## In0.4375Ga0.5625P/In0.1875Al0.8125As0.5625P0.4375 on InP(001)
ML-HSE06+SOC results
remark: this method failed a lab check
CBO (In0.1875Al0.8125As0.5625P0.4375 − In0.4375Ga0.5625P): 0.1 eV

## GaN/In0.375Al0.5625Ga0.0625N on AlN(10−10)
ML-HSE06+SOC results
remark: this method failed a lab check
CBO (In0.375Al0.5625Ga0.0625N − GaN): -0.5 eV

## In0.5Ga0.5As0.125P0.875/GaAs0.75Sb0.25 on GaAs(001)
ML-HSE06+SOC results
remark: this method failed a lab check
CBO (GaAs0.75Sb0.25 − In0.5Ga0.5As0.125P0.875): -0.1 eV

## Ge0.875Sn0.125/Si0.5625Ge0.4375 on Ge0.875Sn0.125(110)
ML-HSE06+SOC results
remark: this method failed a lab check
CBO (Si0.5625Ge0.4375 − Ge0.875Sn0.125): 0.0 eV

## Si0.96875Ge0.03125/Ge0.875Sn0.125 on Si0.9375Ge0.0625(001)
ML-HSE06+SOC results
remark: this method failed a lab check
CBO (Ge0.875Sn0.125 − Si0.96875Ge0.03125): 0.3 eV

## Si0.375Ge0.625/Si0.71875Ge0.28125 on Si0.875Sn0.125(001)
ML-HSE06+SOC results
remark: this method failed a lab check
CBO (Si0.71875Ge0.28125 − Si0.375Ge0.625): -0.3 eV

## In0.1875Ga0.8125Sb/Zn0.3125Cd0.625Mg0.0625S0.6875Se0.3125 on Zn0.25Cd0.75Se(001)
ML-HSE06+SOC results
remark: this method failed a lab check
CBO (Zn0.3125Cd0.625Mg0.0625S0.6875Se0.3125 − In0.1875Ga0.8125Sb): -0.4 eV

## In0.9375Ga0.0625As/In0.0625Al0.3125Ga0.625As0.5P0.5 on GaAs(001)
ML-HSE06+SOC results
remark: this method failed a lab check
CBO (In0.0625Al0.3125Ga0.625As0.5P0.5 − In0.9375Ga0.0625As): 0.9 eV

## In0.1875Ga0.8125As0.6875Sb0.3125/In0.1875Al0.25Ga0.5625As on InP(001)
ML-HSE06+SOC results
remark: this method failed a lab check
CBO (In0.1875Al0.25Ga0.5625As − In0.1875Ga0.8125As0.6875Sb0.3125): 0.1 eV

## AlAs0.6875P0.3125/ZnS0.5Se0.5 on ZnS0.6875Se0.3125(001)
ML-HSE06+SOC results
remark: this method failed a lab check
CBO (ZnS0.5Se0.5 − AlAs0.6875P0.3125): 0.3 eV

## Al0.375Ga0.625P0.8125Sb0.1875/AlAs0.875P0.125 on GaAs(001)
ML-HSE06+SOC results
remark: this method failed a lab check
CBO (AlAs0.875P0.125 − Al0.375Ga0.625P0.8125Sb0.1875): 0.0 eV

## In0.75Ga0.25As/In0.3125Al0.6875As0.875P0.125 on InP(001)
ML-HSE06+SOC results
remark: this method failed a lab check
CBO (In0.3125Al0.6875As0.875P0.125 − In0.75Ga0.25As): 0.9 eV

## Al0.6875Ga0.3125P0.8125Sb0.1875/Si0.59375Ge0.40625 on Ge(110)
ML-HSE06+SOC results
remark: this method failed a lab check
CBO (Si0.59375Ge0.40625 − Al0.6875Ga0.3125P0.8125Sb0.1875): -0.2 eV

## Cd0.75Mg0.25S/In0.5625Al0.1875Ga0.25P on InP(110)
ML-HSE06+SOC results
remark: this method failed a lab check
CBO (In0.5625Al0.1875Ga0.25P − Cd0.75Mg0.25S): 0.2 eV

## Al0.9375Ga0.0625As0.3125P0.6875/GaAs0.875Sb0.125 on Al0.75Ga0.25As(001)
ML-HSE06+SOC results
remark: this method failed a lab check
CBO (GaAs0.875Sb0.125 − Al0.9375Ga0.0625As0.3125P0.6875): 0.2 eV

## GaSb/In0.125Ga0.875Sb on Zn0.5Cd0.5Te(001)
ML-HSE06+SOC results
remark: this method failed a lab check
CBO (In0.125Ga0.875Sb − GaSb): -0.1 eV

## GaSb/In0.5625Ga0.4375As0.1875Sb0.8125 on Al0.8125Ga0.1875Sb(001)
ML-HSE06+SOC results
remark: this method failed a lab check
CBO (In0.5625Ga0.4375As0.1875Sb0.8125 − GaSb): -0.3 eV

## Si0.21875Ge0.71875Sn0.0625/GaAs0.875P0.125 on Ge(001)
ML-HSE06+SOC results
remark: this method failed a lab check
CBO (GaAs0.875P0.125 − Si0.21875Ge0.71875Sn0.0625): 0.0 eV

## In0.5Al0.25Ga0.25As/Al0.125Ga0.875As0.0625Sb0.9375 on InP(001)
ML-HSE06+SOC results
remark: this method failed a lab check
CBO (Al0.125Ga0.875As0.0625Sb0.9375 − In0.5Al0.25Ga0.25As): 0.6 eV

## Hg0.4375Zn0.5625S/In0.75Ga0.25As on GaAs(001)
ML-HSE06+SOC results
remark: this method failed a lab check
CBO (In0.75Ga0.25As − Hg0.4375Zn0.5625S): 0.0 eV

## In0.0625Al0.875Ga0.0625N/Al0.625Ga0.375N on GaN(0001)
ML-HSE06+SOC results
remark: this method failed a lab check
CBO (Al0.625Ga0.375N − In0.0625Al0.875Ga0.0625N): -0.1 eV

## Al0.75Ga0.25Sb/AlAs on GaAs(001)
ML-HSE06+SOC results
remark: this method failed a lab check
CBO (AlAs − Al0.75Ga0.25Sb): 0.1 eV

## ZnS0.1875Se0.8125/In0.25Ga0.75As on In0.875Al0.125As(001)
ML-HSE06+SOC results
remark: this method failed a lab check
CBO (In0.25Ga0.75As − ZnS0.1875Se0.8125): -0.5 eV

## Hg0.5Mg0.5Se/Al0.9375Ga0.0625As0.5Sb0.5 on InP(001)
ML-HSE06+SOC results
remark: this method failed a lab check
CBO (Al0.9375Ga0.0625As0.5Sb0.5 − Hg0.5Mg0.5Se): 1.1 eV

## In0.875Ga0.125As/Ga0.875Al0.125As0.6875P0.3125 on GaSb(110)
ML-HSE06+SOC results
remark: this method failed a lab check
CBO (Ga0.875Al0.125As0.6875P0.3125 − In0.875Ga0.125As): 0.2 eV

## In0.5Al0.125Ga0.375P/Zn0.8125Mg0.1875Se on Zn0.8125Mg0.1875Se(110)
ML-HSE06+SOC results
remark: this method failed a lab check
CBO (Zn0.8125Mg0.1875Se − In0.5Al0.125Ga0.375P): -0.1 eV

## In0.9375Al0.0625As0.875Sb0.125/In0.125Al0.875As0.1875Sb0.8125 on GaSb(001)
ML-HSE06+SOC results
remark: this method failed a lab check
CBO (In0.125Al0.875As0.1875Sb0.8125 − In0.9375Al0.0625As0.875Sb0.125): 1.3 eV

## InAs/In0.0625Ga0.9375As0.5625Sb0.4375 on InP(001)
ML-HSE06+SOC results
remark: this method failed a lab check
CBO (In0.0625Ga0.9375As0.5625Sb0.4375 − InAs): 0.6 eV

## Al0.75Ga0.25As/InAs0.1875P0.8125 on InP(001)
ML-HSE06+SOC results
remark: this method failed a lab check
CBO (InAs0.1875P0.8125 − Al0.75Ga0.25As): -0.5 eV

## Al0.125Ga0.875As0.5625Sb0.4375/InP on GaAs(001)
ML-HSE06+SOC results
remark: this method failed a lab check
CBO (InP − Al0.125Ga0.875As0.5625Sb0.4375): -0.4 eV

## MgS/Si0.96875Sn0.03125 on InP(001)
ML-HSE06+SOC results
remark: this method failed a lab check
CBO (Si0.96875Sn0.03125 − MgS): -1.0 eV

## Si0.90625Ge0.09375/Si0.59375Ge0.40625 on Si0.5Ge0.5(001)
ML-HSE06+SOC results
remark: this method failed a lab check
CBO (Si0.59375Ge0.40625 − Si0.90625Ge0.09375): 0.3 eV